BaPdNp₂S₄ in #63
functional: ML-HSEsol
remark: without LO-TO splitting
highest zone-center phonon frequency: 327 cm-1

Mn₄Ru₃ in #144
functional: ML-r²SCAN
plasma frequency: 2.00 eV

InAlP₂(001) covered by Re₂P
functional: ML-r²SCAN
interface energy: 1.35 J/m²

a-SnGeTe (atomic ratio Sn:Ge:Te = 28:14:58)
functional: ML-r²SCAN+rVV10
remark: a learned potential made the glass
Young's modulus: 24.6 GPa

SrAg2F4 in Pnma
functional: ML-evGW0
predicted band gap: 4.74 eV

ScRe2 on 3C-SiC(110)
functional: ML-r²SCAN
interface energy: 1.78 J/m²

W₃Bi/a-HfSiO₄ interface
functional: ML-r²SCAN
remark: a learned potential made the glass; this method failed a lab check
effective work function: 4.37 eV

amorphous Ti61Si24Hf15 oxide
functional: ML-r²SCAN+rVV10
remark: a learned potential made the glass
density: 4.32 g/cm³

InBa₂(OH)₇ in #15
functional: ML-r²SCAN
static dielectric constant: 11.0

Cs₂MgI₂Cl₂ in #139
functional: ML-HSE
predicted band gap: 4.64 eV

V5Ga5Ni3Ge4 in P4/nmm, (001) surface
functional: ML-GGA-PBEsol
work function: 4.57 eV

MgSb2O6 in P3221
functional: ML-HSE
static dielectric constant: 10.0

Cs3TiCl6 in C2/c
functional: ML-r²SCAN+U+rVV10 and HSE06
static dielectric constant: 6.44

Sc₅Ru₄Zn in #123
functional: ML-r²SCAN
shear modulus: 55 GPa

ZnBi₂O₄ in #227, O vacancy, at the defect's most favorable μ limit
functional: ML-r²SCAN with HSE06 band edges
remark: further charges may be stable
formation energy with Fermi level in mid gap: 0.30 eV

AlSnF7 in P3121
functional: ML-r²SCAN
predicted band gap: 5.26 eV

Sc₅LuHf₄ in #123
functional: ML-r²SCAN
bulk modulus: 68 GPa

Co(0001) on Ni2Si(101) (Co2Si structure)
functional: ML-r²SCAN+rVV10
remark: this method failed a lab check
work of separation: 4.11 J/m²

Ti3B4C2 in R-3m
functional: ML-r²SCAN
plasma frequency: 4.29 eV

HgMgS (Hg fraction 0.0625)/Al₀.₀₆₂₅Ga₀.₉₃₇₅P₀.₆₈₇₅Sb₀.₃₁₂₅ heterojunction, coherently strained to (001)-oriented GaAs
functional: ML-HSE06+SOC
remark: this method failed a lab check
electron barrier from the first layer into the second: 0.12 eV

LaAl₀.₇₅Sc₀.₂₅O₃/SrSnO₃ heterojunction, coherently strained to (001)-oriented SrTi₀.₂₅Ge₀.₇₅O₃
functional: an ML model of a dielectric-dependent hybrid+SOC
remark: this method failed a lab check
electron barrier from the first layer into the second: -2.02 eV

crystalline MgW/a-SiO₂ interface
functional: ML-r²SCAN
remark: a learned potential made the glass
unrelaxed work of separation: 2.04 J/m²

CsVO₃(100) in #57, from the bulk band edges
functional: ML-HSE
ionization energy: 7.36 eV

Ge2SeS in Pmc21, C on Ge's site
functional: ML-r²SCAN+rVV10 with HSE06 band edges
remark: further charges may be stable
transition level above valence band (+1/0): 0.14 eV

MgMo₂C₃ in #194
functional: ML-r²SCAN
predicted band gap: 0.00 eV

Zr2VPd3 in Cmcm, (201) surface
functional: ML-r²SCAN
work function: 4.02 eV

SrZnLa5 in I4/mmm
functional: ML-r²SCAN
formation energy: -0.04 eV/atom

ErZn(100) [Pm3̄m]/orthorhombic BaSiN₂(010) stack
functional: ML-r²SCAN+rVV10
remark: this method failed a lab check
work of separation: 0.73 J/m²

matlockite-type NdOCl(001)/hexagonal ZnO(112̄0), fit 4
functional: ML-r²SCAN+rVV10 with HSE06 band edges
remark: 4f levels left out
valence offset (film less substrate): -0.89 eV

Ti3Rh in R-3m, (20-25) surface
functional: ML-r²SCAN
work function: 3.63 eV

InP(001) covered by Cu
functional: ML-r²SCAN
interface energy: 0.89 J/m²

I(NH₃)₃F₅ in #14
functional: ML-r²SCAN and r²SCAN+rVV10
electronic permittivity: 2.36